Machine-learning estimates, not calculations

{"formula": "zinc-blende GaP", "sg": "F-43m", "case": "interstitial Be next to interstitial Mn", "xc": "estimated HSE06", "binding energy (positive if they attract) (between neutral defects) [eV]": 0.77}
{"formula": "α-quartz SiO2", "sg": "P3221", "case": "Fe on Si's site next to Hf on Si's site", "xc": "estimated HSE06", "binding energy for Fe_Si(+1) + Hf_Si(0) → Fe_Si–Hf_Si(+1) [eV]": 0.31}